Learned estimates of DFT results for real and hypothetical materials (not first-principles results):

In(101) on ZnTiO3(10−14) (ilmenite structure) | ML-r2SCAN+rVV10 with HSE06 band edges | barrier height Φ_Bn 1.0 eV
Immm Sr2PdO3(001) on Fd-3m Ge(100) | ML-r2SCAN+rVV10 with HSE06 band edges | valence-band offset (film minus the substrate) -1.7 eV
F-43m BP(110)/Fd-3m C(100) interface, fit 2 | ML-r2SCAN+rVV10 with HSE06 band edges | valence-band offset (film minus the substrate) 0.4 eV
Pmmn CrSBr(001)/R-3m Ba3As2O8(0001) interface | ML-r2SCAN+rVV10 with HSE06 band edges | valence-band offset (film minus the substrate) -0.7 eV
RbAsSe3 (P-31m) | ML-DFT-r2SCAN | ε_∞ (r2SCAN) 7.1
BaSr2O3 (Immm), K_Ba | ML-r2SCAN with HSE06 band edges (remark: further charges may be stable) | acceptor ionization energy (0/1-) 0.6 eV
Sr6PdPt2(0001) slab (P-31m) | an ML model of the study of adsorption in HSE06 (starting from r2SCAN's structures) | F adsorption energy (HSE06) -2.6 eV
La3RhPd2 (Cmmm) | ML-DFT-r2SCAN | ω_p 4.5 eV
ordered HfGe0.25Si0.75 (P21/m), Si vacancy (V_Si) diffusion, path: the easiest | ML-r2SCAN on a learned potential's paths | migration barrier 1.2 eV
CaTiO3/KTaO3 heterostructure grown on KTaO3(001) | an ML model of a dielectric-dependent hybrid + SOC (remark: this method failed a lab check) | valence-band offset (first layer minus the second layer) 0.2 eV
BiScTe3 (R3c), Sc interstitial migration, ion charge: 3, path: the easiest | ML-HSE06 on a learned potential's paths | migration barrier 1.4 eV
TaVSnSb16Rh4 (R3m) | ML-DFT-r2SCAN | B_0 92 GPa
HfPt/Al2O3 stack | ML-DFT-r2SCAN (remark: a learned potential made the glass) | work of separation W_sep without relaxation 3.0 J/m²
1L-PdS2/Zn(10-10) interface | ML-r2SCAN+rVV10 | ideal work of separation (unrelaxed) 0.4 J/m²
MgTcF6 (R-3m) | ML-DFT-r2SCAN | formation energy -3.0 eV per atom
Rb2Ga2As2O (C2/m) | ML-DFT-r2SCAN | ε_∞ (r2SCAN) 6.3
Rb9Sr6As10 (Pma2) | ML-r2SCAN+rVV10 | predicted energy gap 0.1 eV
Ni2P on InP(001) | ML-r2SCAN with HSE06 band edges (remark: this method failed a lab check) | barrier height Φ_Bn 0.4 eV
amorphous Ga68Y32 oxide | ML-DFT-r2SCAN (remark: a learned potential made the glass) | formation energy per atom -2.7 eV per atom
La2MnPt3Ge4(112) slab (P-4m2) | an ML model of the study of adsorption in HSE06 (starting from r2SCAN's structures) | F adsorption energy (HSE06) -1.5 eV
a-Hf78Si10B12 (at.%) | ML-DFT-r2SCAN (remark: a learned potential made the glass; the modulus is about 15% above a fully relaxed glass's) | Young's modulus E 116 GPa
C2H3CuN4(010) slab (P21/c), from the bulk band edges | ML-r2SCAN+rVV10 | VBM depth below vacuum 4.9 eV
AgAlS2(110) slab (I-42d), from the bulk band edges | ML-DFT-r2SCAN | VBM depth below vacuum 6.3 eV
amorphous Nb19Si2Se79 | ML-DFT-r2SCAN (remark: a learned potential made the glass) | static dielectric constant 12
ErH2 on CdSe(10-10) | ML-DFT-r2SCAN | interfacial energy per unit area (γ_int) -0.9 J/m²
LaHg2Al (Cmcm) | ML-DFT-r2SCAN | shear modulus μ 31 GPa
alpha-CuAlCl4(110) slab | ML-DFT-r2SCAN | surface energy 0.1 J/m²
LiTi5O4 (P63/mmc), V_Li×, Li-rich limit | ML-DFT-r2SCAN | defect formation energy 1.4 eV
amorphous As39Ga13Te38Se10 | an ML model of a learned potential | density (d) 5.1 g/cm^3
In0.875Ga0.125As/Al0.25Ga0.75As0.5625Sb0.4375 heterostructure grown on GaAs(001) | ML-HSE06 + SOC (remark: this method failed a lab check) | conduction-band offset (second layer minus the first layer) 0.9 eV
two-layer PbAs2Se4 slab | ML-r2SCAN+rVV10 (remark: this method failed a lab check) | ideal work of separation 0.32 J/m²
Sc9Ti4B (P63/mmc), (10-10) surface | an ML model of the study of adsorption in HSE06+D4 (starting from r2SCAN's structures) | ΔE_ads of Cl (HSE06-D4) -3.5 eV